film of Cu₃Sn(100) on Cu₃VSe₄(110) by ML-r2SCAN+rVV10 with HSE06 band edges (remark: this method failed a lab check) -> Schottky barrier Φn 0.84 eV
Cd/InGaP₂(001) by ML-r²SCAN -> interfacial energy σ 0.49 J/m²
monoclinic BiFeSb₁₄Te₂₄ (space group Cm) by ML-r2SCAN+rVV10 -> K0 28.7 GPa
BaCa8Hf2O13 (space group Pbca) by ML-r²SCAN -> high-frequency dielectric constant ε∞ (r2SCAN) 3.67